Surrogate-model predictions

Ag(111) on WO3(010) (monoclinic tungsten trioxide structure) / surrogate r2SCAN+rVV10 (remark: this method failed a lab check: a work of adhesion's change between two substrates) / work of separation: 0.6 J/m²
Bi2O3(10-1) on top of YN(100) / surrogate r2SCAN+rVV10 / work of separation: 0.6 J/m²
I4/mmm HfH2(101) on P3112 V6C5(0001) / surrogate r2SCAN+rVV10 / work of separation: 4.3 J/m²
Pm-3m CoGa(110) on Pm-3m Ti3AlC(100) / surrogate r2SCAN+rVV10 / work of separation: 3.6 J/m²
P6/mmm MgB2(10-10) on P-3m1 CaMg2N2(10-11) / surrogate r2SCAN+rVV10 (remark: this method failed a lab check: work of separation) / work of separation: 3.2 J/m²
Ag(001)/VSi2(0001) / surrogate r2SCAN+rVV10 (remark: this method has passed no lab check, and failed one on pairs that react) / work of separation: 2.1 J/m²
InP(110) on top of InTaO4(110) / surrogate r2SCAN+rVV10 / work of separation: 0.8 J/m²
P6/mmm YCu5(10-10) on Fm-3m ScN(100) / surrogate r2SCAN+rVV10 (remark: this method failed a lab check: work of separation) / work of separation: 1.8 J/m²
In(101) on top of Na2Te(110) / surrogate r2SCAN+rVV10 (remark: this method failed a lab check: work of separation) / work of separation: 0.4 J/m²
Al(111) on top of HfSe3(001) / surrogate r2SCAN+rVV10 (remark: this method failed a lab check: work of separation) / work of separation: 0.7 J/m²
Pm-3m SrTl(110) on P42/mnm V8N(110) / surrogate r2SCAN+rVV10 / work of separation: 2.2 J/m²
NbAs(001) on top of ScAl3C3(0001) / surrogate r2SCAN+rVV10 (remark: this method failed a lab check: work of separation) / work of separation: 2.5 J/m²
CuTe(001) on top of cubic ZnS(110) / surrogate r2SCAN+rVV10 (remark: this method failed a lab check: work of separation) / work of separation: 0.3 J/m²
Lu(10-10) on top of Au(110) / surrogate r2SCAN+rVV10 / work of separation: 4.1 J/m²
Te4O9(0001) on top of RuGa2(001) / surrogate r2SCAN+rVV10 / work of separation: 1.3 J/m²
K2O(110) on top of SnSe(111) [Cmcm] / surrogate r2SCAN+rVV10 / work of separation: 1.1 J/m²
ThNi2(0001) on top of TaTe2(20-1) / surrogate r2SCAN+rVV10 / work of separation: 1.8 J/m²
Ru(10-11) on top of SnSe(100) [Pnma] / surrogate r2SCAN+rVV10 (remark: this method failed a lab check: work of separation) / work of separation: 2 J/m²
rhombohedral Al2O3(01-12) on top of MgNb2O6(010) / surrogate r2SCAN+rVV10 / work of separation: 2.5 J/m²
Mg(10-11) on top of TaB2(10-11) / surrogate r2SCAN+rVV10 / work of separation: 2.1 J/m²
CuAu(110) on top of PbSe(100) / surrogate r2SCAN+rVV10 (remark: this method failed a lab check: work of separation) / work of separation: 1.2 J/m²
SrSn(010) on top of ZrSiO4(110) / surrogate r2SCAN+rVV10 (remark: this method failed a lab check: work of separation) / work of separation: 0.9 J/m²
Ba3SiO5(112) on top of Cu2ZnGeS4(110) / surrogate r2SCAN+rVV10 / work of separation: 0.9 J/m²
PrMg(100) on top of Os(10-11) / surrogate r2SCAN+rVV10 / work of separation: 3.9 J/m²
LaRh(001) on top of ScTe(10-11) / surrogate r2SCAN+rVV10 / work of separation: 1.9 J/m²
Ir3Si(001) on top of ZrB2(0001) / surrogate r2SCAN+rVV10 / work of separation: 6.5 J/m²
Pnma NiSi(011) on I41md TaP(103) / surrogate r2SCAN+rVV10 / work of separation: 2.3 J/m²
Sc2O3(110) on top of SrZn2As2(10-11) / surrogate r2SCAN+rVV10 / work of separation: 1 J/m²
ZrPtGe(001) on top of HfC(100) / surrogate r2SCAN+rVV10 / work of separation: 2.4 J/m²
Mg4Ta2O9(0001) on top of WSe2(0001) / surrogate r2SCAN+rVV10 / work of separation: 0.5 J/m²
YZn(100) on top of NbGe2(0001) / surrogate r2SCAN+rVV10 / work of separation: 3 J/m²
Ir(001)/LaAlO3(10−10) / surrogate r2SCAN+rVV10 (remark: this method failed a lab check: a work of adhesion's change between two substrates) / work of separation: 1.4 J/m²